Surrogate-model predictions

According to ML-predicted HSE06 hybrid DFT, Fe on Ga's site next to P on O's site in beta-Ga2O3 in C2/m has a binding energy (positive if they attract) (Fermi level at the conduction band's bottom) of -0.26 eV.
At the surrogate HSE06 hybrid DFT level, the Ti(Al)-Sr(Al) associate in aluminum nitride (remark: shallow levels aren't counted) shows a transition level above valence band (+2/+1) of 0.31 eV.